Machine-learning estimates, not calculations

Calculations on chlorine replacing a silicon atom next to substitutional magnesium on the silicon sublattice in 4H-SiC with ML-predicted HSE06 (remark: shallow levels aren't counted) yield a transition level for -1/-2 relative to the VBM of 2.9 eV.

With ML-predicted HSE06, we obtain for one Ba atom in place of a host Zr atom immediately neighbouring the Y-on-Zr substitution in HfZrO4 (space group Pc) (an ordered alloy) (remark: shallow levels aren't counted) a transition level above valence band (+1/0) of 0.65 eV.

With ML-HSE06, we obtain for a single Lu atom replacing Ga directly beside the V_N defect in wurtzite GaN (space group P63mc) (remark: shallow levels aren't counted) a transition level above valence band (+1/0) of 2.66 eV.

Calculations on the C_O-S_O complex in bixbyite In2O3 (space group Ia-3) with ML-predicted HSE06 (remark: shallow levels aren't counted) yield a transition level above valence band (+8/+6) of 0.38 eV.

Calculations on an extra H atom between lattice sites adjacent to As occupying one O site in cassiterite (SnO2) with ML-HSE06 (remark: shallow levels aren't counted) yield a thermodynamic charge transition level (+1/0) from the valence band of 1.57 eV.

With ML-HSE06, we obtain for the Al_Hf substitutional defect immediately neighbouring In on the Hf sublattice in polar orthorhombic HfO2 (remark: shallow levels aren't counted) a transition level above valence band (0/-2) of 1.44 eV.

Calculations on one Ge atom in place of a host C atom and Pt at a site normally held by C on neighbouring sites in C (space group Fd-3m) with ML-HSE06 (remark: shallow levels aren't counted) yield a (+1/0) level measured from the valence band maximum of 1.54 eV.

With ML-estimated HSE06, we obtain for carbon at an aluminum site next to copper at an aluminum site in α-Al2O3 (remark: shallow levels aren't counted) a E(+2/+1) − E_VBM of 0.58 eV.

Calculations on a nearest-neighbor pair of a Te atom occupying an O site and Al in place of one Mg atom in rock-salt MgO with ML-estimated HSE06 (remark: shallow levels aren't counted) yield a +1/-1 charge-state transition energy above the VBM of 6.48 eV.

With ML-estimated HSE06, we obtain for Hf replacing a Si atom next to an In atom occupying a Si site in beta-Si3N4 (space group P63/m) (remark: shallow levels aren't counted) a position of the +1/0 level above the VBM of 0.07 eV.

With estimated HSE06, we obtain for one Ni atom in an interstitial position paired with interstitial Be at nearest-neighbour distance in zinc-blende ZnTe (remark: shallow levels aren't counted) a transition level above valence band (+2/0) of 1.32 eV.

Calculations on Al at a site normally held by N paired with Ge occupying one Al site at nearest-neighbour distance in wurtzite AlN with ML-predicted HSE06 (remark: shallow levels aren't counted) yield a transition level above valence band (+1/0) of 3.26 eV.

With surrogate HSE06, we obtain for a Sc_Ge substitution paired with a Zn_Ge substitution in quartz-type GeO2 (remark: shallow levels aren't counted) a thermodynamic charge transition level (-2/-3) from the valence band of 3.92 eV.

Calculations on the Nb_Zn-V_S complex in zinc-blende ZnS with surrogate HSE06 (remark: shallow levels aren't counted) yield a ε(0/-1) above the valence band maximum of 2.44 eV.

Calculations on the Ag_Zn-Ta_Zn pair in wurtzite ZnO with ML-HSE06 (remark: shallow levels aren't counted) yield a ε(+2/+1) − E_V of 2.15 eV.

Calculations on a B atom occupying a Mo site paired with F on the S site in 2H-MoS2 with ML-predicted HSE06 (remark: shallow levels aren't counted) yield a E(-1/-2) − E_VBM of 0.6 eV.

Calculations on the C_B-Mg_B pair in bulk hexagonal BN with ML-estimated HSE06 (remark: shallow levels aren't counted) yield a +1/0 level relative to the VBM of 1.03 eV.

With surrogate HSE06, we obtain for the first-neighbour pair formed by Mg substituting for Ca and one Cl atom in an interstitial position in fluorite CaF2 (remark: shallow levels aren't counted) a transition level for +2/+1 relative to the VBM of 0.81 eV.

Calculations on one Pt atom in place of a host Si atom in the first coordination shell of one Ni atom in an interstitial position in diamond cubic Si with ML-estimated HSE06 (remark: shallow levels aren't counted) yield a +1/0 level relative to the VBM of 0.25 eV.

With ML-estimated HSE06, we obtain for C on the O sublattice with a single Li interstitial as its nearest neighbour in alpha-quartz SiO2 (space group P3221) (remark: shallow levels aren't counted) a position of the +2/+1 level above the VBM of 1.26 eV.

With estimated HSE06, we obtain for the K_i defect paired with the Mg_Ga substitutional defect at nearest-neighbour distance in β-Ga2O3 (remark: shallow levels aren't counted) a transition level above valence band (+1/0) of 0.46 eV.

Calculations on potassium replacing a titanium atom next to phosphorus substituting for titanium in rutile TiO2 (space group P42/mnm) with ML-predicted HSE06 (remark: shallow levels aren't counted) yield a ε(+2/+1) − E_V of 0.57 eV.

With ML-predicted HSE06, we obtain for the Li_i defect next to the Sn_Cu substitutional defect in Cu2O (space group Pn-3m) (remark: shallow levels aren't counted) a +1/0 level, VBM-referenced of 1.11 eV.

Calculations on the La_Hf substitutional defect next to one Sr atom in place of a host Si atom in hafnon, HfSiO4 with ML-predicted HSE06 (remark: shallow levels aren't counted) yield a +1/0 ionization level above the VBM of 0.9 eV.